Estimates, from a fitted model

Columns: ML-estimated S-wave velocity [km s⁻¹]; ML-estimated heat of formation [eV/atom]; ML-estimated θ_D [kelvins]; ML-estimated thermal conductivity [W/(cm K)]
CeBr4, 1.38 -1.88 140 0.009
Cu2.96Ag0.04SbSe4, 1.99 -0.22 237 0.025
Mg2Si0.79Sn0.2Sb0.008O0.002, 4.30 -0.24 507 0.040
Ca2.97Mg0.03Fe1.92Al0.08Si3O12, 4.83 -3.00 725 0.072
MoC, 5.1 -0.19 756 1.3
K2SiAs2, 1.88 -0.54 202 0.017
InAuSe2, 1.39 -0.35 154 0.017
KTl2I3, 1.11 -0.94 103 0.0034
HgZnSi2As4, 2.60 -0.18 291 0.027
LuNi0.9Fe0.1Sb, 2.55 -0.87 308 0.028
V2Co, 3.05 -0.15 443 0.17